Machine-learning estimates, not calculations

Compound  Functional  Remark  Ideal work of separation [J/m²]
TiSi2(111) (Fddd) grown on hexagonal Ru(10-11)  ML-predicted r²SCAN+rVV10  -  4.77
Pnnm InS(010) on Fm-3m Li3Sb(111)  ML-predicted r²SCAN+rVV10  -  0.93
rhombohedral BiAlO3(11-20) grown on cubic Si(110)  ML-predicted r²SCAN+rVV10  -  2.6
α-Al(111) grown on orthorhombic Ta3S2(010)  ML-predicted r²SCAN+rVV10  -  0.5
R-3m Al4C3(0001) on Fm-3m CsF(100)  ML-predicted r²SCAN+rVV10  -  0.61
cubic Cu3TaS4(110) grown on B1 NaI(110)  ML-predicted r²SCAN+rVV10  -  0.5
cubic ScAl3(100) grown on orthorhombic SrHfO3(101)  ML-predicted r²SCAN+rVV10  this method failed a lab check: work of separation  1.8
I4/mmm NbPd3(112) on P42/mnm MoO2(100)  ML-predicted r²SCAN+rVV10  -  2.28
cubic TmAu(100) grown on cubic Ba3SnO(100)  ML-predicted r²SCAN+rVV10  -  1.73
antiperovskite Ti3AlC(100) grown on body-centered cubic Na(110)  ML-predicted r²SCAN+rVV10  -  1.05
F-43m BeSe(100) on Fd-3m C(110)  ML-predicted r²SCAN+rVV10  -  1
orthorhombic Ag2SO4(001) grown on zircon-type TbPO4(110)  ML-predicted r²SCAN+rVV10  -  1.14